Learned estimates of DFT results for materials that may not exist (not simulated directly).

compound	symmetry	theory	interband ε2 at 1 eV
Zr4Ir7Si6	Im-3m, no. 229	ML-r²SCAN	6.5